Estimated by a model fitted to DFT

1. tetragonal MoSi2(001)/cubic GaAs(110) interface: estimated r2SCAN+rVV10 (remark: this method failed a lab check: work of separation) work of separation per unit area 1.25 J m⁻²
2. L12 Ni3Si(100)/L12 NbIr3(100) interface: estimated r2SCAN+rVV10 work of separation per unit area 5.52 J m⁻²
3. B2 HoMg(100)/tetragonal Dy2O2Te(102) interface: estimated r2SCAN+rVV10 (remark: this method failed a lab check: work of separation) work of separation per unit area 1.84 J m⁻²
4. cubic Pd13Te3(100)/cubic ZrC(100) interface: estimated r2SCAN+rVV10 work of separation per unit area 3.25 J m⁻²
5. hexagonal Re(0001)/β-TeO3(0001) interface: estimated r2SCAN+rVV10 (remark: this method failed a lab check: work of separation) work of separation per unit area 5.61 J m⁻²
6. Pt3Sn(111) on V-terminated V3Si(001) (A15 structure): estimated r2SCAN+rVV10 (remark: this method has passed no lab check, and failed one on pairs that react) interface separation energy 4.1 J m⁻²
7. rhombohedral NaNO3(10-14)/rhombohedral InBO3(10-14) interface: estimated r2SCAN+rVV10 work of separation per unit area 0.81 J m⁻²
8. orthorhombic ScSi(010)/monoclinic Zn3Mo2O9(001) interface: estimated r2SCAN+rVV10 (remark: this method failed a lab check: work of separation) work of separation per unit area 2.05 J m⁻²
9. tetragonal Ta2Si(112)/hexagonal Hf2S(10-12) interface: estimated r2SCAN+rVV10 work of separation per unit area 3.84 J m⁻²
10. rhombohedral Pt3Te4(0001)/bcc Na(110) interface: estimated r2SCAN+rVV10 work of separation per unit area 1.03 J m⁻²
11. Al3Sc(111) on LiCl(001) (rock salt structure): estimated r2SCAN+rVV10 (remark: this method failed a lab check: a work of adhesion's change between two substrates) interface separation energy 0.33 J m⁻²
12. trigonal Ag2F(01-11)/hexagonal WSe2(0001) interface: estimated r2SCAN+rVV10 (remark: this method failed a lab check: work of separation) work of separation per unit area 0.66 J m⁻²
13. α-Nd2S3(101)/SnSe(010) [Cmcm] interface: estimated r2SCAN+rVV10 work of separation per unit area 0.44 J m⁻²
14. P-42m AgIn5Se8(001) on I4/mmm KrF2(101): estimated r2SCAN+rVV10 work of separation per unit area 0.21 J m⁻²
15. C15 ZrW2(110)/tetragonal TiH2(112) interface: estimated r2SCAN+rVV10 work of separation per unit area 4.45 J m⁻²
16. MAX-phase Ti2GaN(0001)/hexagonal perovskite Ba5Ta4O15(0001) interface: estimated r2SCAN+rVV10 (remark: this method failed a lab check: work of separation) work of separation per unit area 0.6 J m⁻²
17. P6/mmm LaZn5(0001) on Fm-3m ScSe(100): estimated r2SCAN+rVV10 work of separation per unit area 1.36 J m⁻²
18. tetragonal TiAlN2(001) [rock salt (100)]/hexagonal SrAgP(10-12) interface: estimated r2SCAN+rVV10 (remark: this method failed a lab check: work of separation) work of separation per unit area 1.35 J m⁻²
19. hexagonal Co(0001)/tetragonal Ta2B(101) interface: estimated r2SCAN+rVV10 work of separation per unit area 4.28 J m⁻²
20. Ru(0001) on Li3PO4(010) (lithiophosphate structure): estimated r2SCAN+rVV10 (remark: this method failed a lab check: a work of adhesion's change between two substrates) interface separation energy 0.84 J m⁻²
21. Pm-3m YAg(100) on I-42d SiO2(001): estimated r2SCAN+rVV10 (remark: this method failed a lab check: work of separation) work of separation per unit area 3.46 J m⁻²
22. RuAl(110) on B-ended YB2(0001) (aluminium diboride structure): estimated r2SCAN+rVV10 (remark: this method has passed no lab check, and failed one on pairs that react) interface separation energy 5.54 J m⁻²
23. P63/mmc PtSb(10-10) on P21/c Pb2O3(10-1): estimated r2SCAN+rVV10 (remark: this method failed a lab check: work of separation) work of separation per unit area 1.17 J m⁻²
24. F-43m AlAs(100) on P42/nmc Zn3P2(001): estimated r2SCAN+rVV10 work of separation per unit area 1.42 J m⁻²